ScThCu6Be4 (space group P6/mmm), (11-23) surface by ML-r2SCAN meta-GGA -> surface energy 1.85 J/m2
Cs$_{2}$SnCl$_{6}$(110) covered by CsF(110) by ML-r2SCAN+rVV10 with HSE06 band edges -> valence offset (film less substrate) 0.92 eV